Output of a DFT surrogate for known or invented materials (not calculations).

ML-hybrid DFT (HSE06) run on orthorhombic TaCu3S4 [Pmn2_1, No. 31], Ta-on-Cu antisite (remark: further charges may be stable) finished: transition level above valence band (+1/0) = 1.15 eV
ML-DFT (r2SCAN) run on tetragonal Au3Ir2Ag8Fe [P-4m2, No. 115] finished: predicted band gap = 0.00 eV
ML-r2SCAN+rVV10 run on amorphous Ge12P13Te51S24 (at.%) (remark: a learned potential made the glass) finished: formation energy = 0.00 eV/atom
ML-hybrid DFT (HSE06) run on tetragonal Gd8S8ClF7 [I4/mcm, No. 140] finished: predicted band gap = 2.21 eV